# Predictions of a model fitted to DFT (not calculations)

Task: estimate the ML model of an optimally tuned hybrid with spin-orbit coupling result for Cs3AcF6 in P21/c.
Answer: predicted band gap 10.38 eV

Task: estimate the ML-hybrid DFT (HSE06) result for K₂BeH₄ in Pnma.
Answer: predicted band gap 5.97 eV

Task: estimate the ML-hybrid DFT (HSE06) result for Sn₃W(AsO₄)₆ in R3.
Answer: predicted band gap 4.51 eV

Q: What does ML-DD-RSH-CAM with spin-orbit coupling give for Rb2TlNpS4 in P2/m?
A: The predicted band gap is 1.20 eV.